Compound	Space group	System	Method	Result
Pt8Zn6Te (platinum zinc telluride)	P4/mmm, tetragonal	(102) face	ML-DFT (PBEsol)	work function 4.9 eV
Mg2TeS	P-4m2, tetragonal	-	ML-r2SCAN+rVV10	electron effective mass m* 0.26 m0
Nb5CuSb3 (niobium copper antimonide)	P6_3/mcm, hexagonal	neutral antimony vacancy, Sb-rich	ML-r2SCAN meta-GGA	E_form 2.9 eV
Pd (111) deposited on K-terminated cubic perovskite-type KMgF3 (001)	-	-	ML-r2SCAN+rVV10 with HSE06 band edges	n-type Schottky barrier height 5.9 eV